Surrogate-model predictions

At the ML-predicted r2SCAN+rVV10 level, orthorhombic Y3Ge5(001) on TiO2(112) [I41/amd] (remark: this method failed a lab check: work of separation) shows a work of separation of 0.95 J/m².
At the ML-predicted r2SCAN+rVV10 level, Cu3Au(111) on HfN(110) (rock salt structure) (remark: this method has passed no lab check, and failed one on pairs that react) shows a work of separation of 3.07 J/m².
According to ML-predicted r2SCAN+rVV10, P63/mmc Be(0001) on P63/mmc Ti2AlN(0001) has a work of separation of 4.61 J/m².
According to ML-predicted r2SCAN+rVV10, orthorhombic LaYO3(110) on cuprite Cu2O(111) has a work of separation of 1.83 J/m².
According to ML-predicted r2SCAN+rVV10, cubic MgAu(111) on rhombohedral Sr3P2O8(0001) (remark: this method failed a lab check: work of separation) has a work of separation of 0.68 J/m².
At the ML-predicted r2SCAN+rVV10 level, tetragonal Ta2Si(211) on C11b TaNi2(001) shows a work of separation of 4.78 J/m².
According to ML-predicted r2SCAN+rVV10, tetragonal Ba2SnO4(001) on cubic InSb(100) has a work of separation of 0.55 J/m².
According to ML-predicted r2SCAN+rVV10, orthorhombic Y3Ge5(010) on orthorhombic AlO2H(100) (remark: this method failed a lab check: work of separation) has a work of separation of 0.54 J/m².
At the ML-predicted r2SCAN+rVV10 level, α-V3S(110) on monoclinic Ag2SiS3(001) (remark: this method failed a lab check: work of separation) shows a work of separation of 1.34 J/m².
At the ML-predicted r2SCAN+rVV10 level, orthorhombic Cu2GeTe3(101) on AlB2-type ThNi2(0001) shows a work of separation of 2.66 J/m².
According to ML-predicted r2SCAN+rVV10, hexagonal HfB2(10-11) on monoclinic InTaO4(110) (remark: this method failed a lab check: work of separation) has a work of separation of 2.14 J/m².
According to ML-predicted r2SCAN+rVV10, hexagonal SrPd5(10-10) on zircon-type TaBO4(110) (remark: this method failed a lab check: work of separation) has a work of separation of 1.5 J/m².
According to ML-predicted r2SCAN+rVV10, monoclinic Ni3Sn4(20-1) on orthorhombic LaRh(001) has a work of separation of 2.45 J/m².
At the ML-predicted r2SCAN+rVV10 level, trigonal Ag2F(01-11) on tetragonal Mo2N(001) shows a work of separation of 2.37 J/m².
According to ML-predicted r2SCAN+rVV10, CsCl-type TbMg(110) on cubic LuRh2(110) has a work of separation of 3.4 J/m².
At the ML-predicted r2SCAN+rVV10 level, rhombohedral BaTiF6(01-12) on rhombohedral Al2O3(01-12) shows a work of separation of 0.96 J/m².